Properties predicted by machine learning for materials that may not exist:

* K₀.₅Na₀.₅TaO₃/K₀.₅Na₀.₅SbO₃ heterojunction on a (001) SrTiO₃ substrate: an ML model of a dielectric-dependent hybrid+SOC (remark: this method failed a lab check) valence band offset Ev(K₀.₅Na₀.₅TaO₃) − Ev(K₀.₅Na₀.₅SbO₃) 0.4 eV